## C₂H₂N₆ in P2₁/c
ML-r²SCAN+rVV10 results
estimated E_gap: 3.61 eV

## cubic RbCl (110)/tetragonal CuGaSe₂ (101)
ML-r²SCAN+rVV10 with HSE06 band edges results
hole barrier from RbCl into CuGaSe₂: -2.92 eV

## NaCa₂P₃Au₂ in Fm3̄m
ML-r2SCAN results
estimated E_gap: 0.00 eV

## a-Si–Sb–Te (37 at.% Si, 40 at.% Sb and 23 at.% Te)
ML-r²SCAN+D3 results
remark: a learned potential made the glass
E_form: 0.06 eV per atom

## Y₂Ti₃Si₅ in Ibam, (0 1 0) facet
ML-r2SCAN results
surface energy σ: 1.52 J/m²

## LiAlSn₂O₆ in C2/c, T = 300 K
ML-r2SCAN results
lattice thermal conductivity κl in the absence of isotopic disorder: 3.8 W m⁻¹ K⁻¹

## Mg in Fm-3m, dilute In solute
ML-r2SCAN results
solution enthalpy referenced to the pure solute element: -0.32 eV

## SrGa₂Al₃ in C2/m, (1 0 0) facet
ML-r2SCAN results
E_vac − EF: 3.67 eV